# ML estimates for known or invented materials (not first-principles results)

ML-r2SCAN with spin–orbit coupling gives N₁₂H₁₃Cl₃O in P2₁, #4 a spin-splitting energy ΔE (VB) of 0.04 meV.